{"compound": "Pt7La2", "space_group": "Cccm, no. 66", "method": "ML-r²SCAN", "universal anisotropy factor AU": 0.23}
{"compound": "AuRhHf", "space_group": "P4/nmm, no. 129", "method": "ML-r²SCAN", "universal anisotropy factor AU": 4}
{"compound": "Ba2SrScS4", "space_group": "Cmmm", "method": "ML-r2SCAN+rVV10", "universal anisotropy factor AU": 0.7}
{"compound": "Ta2MnSi6", "space_group": "C222", "method": "ML-r²SCAN", "universal anisotropy factor AU": 0.06}
{"compound": "RhPd4Au", "space_group": "P4/mmm", "method": "ML-r²SCAN", "universal anisotropy factor AU": 0.9}
{"compound": "BiDySr2O6", "space_group": "Pnma, no. 62", "method": "ML-r²SCAN", "universal anisotropy factor AU": 0.09}
{"compound": "Al6GeTe2S3", "space_group": "C2/m, no. 12", "method": "ML-r²SCAN", "universal anisotropy factor AU": 1.2}
{"compound": "tristrontium diarsenate", "space_group": "R-3m, no. 166", "method": "ML-r²SCAN", "universal anisotropy factor AU": 0.5}
{"compound": "Ag2RhBa5O", "space_group": "Cmc21, no. 36", "method": "ML-r²SCAN", "universal anisotropy factor AU": 0.6}
{"compound": "Al3Ga5", "space_group": "Cmmm, no. 65", "method": "ML-r²SCAN", "universal anisotropy factor AU": 1.1}
{"compound": "MoTi2Nb", "space_group": "P4/mmm, no. 123", "method": "ML-r²SCAN", "universal anisotropy factor AU": 3}
{"compound": "Al2Pt5La", "space_group": "Immm, no. 71", "method": "ML-r²SCAN", "universal anisotropy factor AU": 0.4}